Estimated by a model fitted to DFT

Within ML-r²SCAN+rVV10, RbLaO$_2$(0001) [R$\bar{3}$m] deposited on GeS(100) [Pnma] is found to have a separation work of 0.21 J/m².
NiSi$_2$(111) [Fm$\bar{3}$m] deposited on Cu$_2$O(111) [Pn$\bar{3}$m] was studied in ML-r²SCAN+rVV10 (remark: this method failed a lab check: work of separation), where its separation work equals 2.06 J/m².
Cr$_3$Si(110) [Pm$\bar{3}$n] deposited on Ag$_2$GeS$_3$(100) [Cmc2$_1$] was studied in ML-r²SCAN+rVV10 (remark: this method failed a lab check: work of separation), where its separation work equals 3.05 J/m².
Within ML-r²SCAN+rVV10, P63/mmc Tc(0001) on Fm-3m NaCl(100) (remark: this method failed a lab check: work of separation) is found to have a separation work of 0.48 J/m².
Within ML-r²SCAN+rVV10, ZrSi(010) [Cmcm] deposited on GaN(110) [F$\bar{4}$3m] (remark: this method failed a lab check: work of separation) is found to have a separation work of 1.82 J/m².
Within ML-r²SCAN+rVV10, Im-3m Ta(111) on F-43m InP(111)A (remark: this method failed a lab check: work of separation) is found to have a separation work of 3.26 J/m².
Within ML-r²SCAN+rVV10, Ca(100) [Fm$\bar{3}$m] deposited on TaS$_2$(0001) [P6$_3$/mmc] is found to have a separation work of 2.54 J/m².
Sr$_2$NI(10$\bar{1}$4) [R$\bar{3}$m] deposited on BaBiO$_3$(111) [C2/m] was studied in ML-r²SCAN+rVV10, where its separation work equals 1.15 J/m².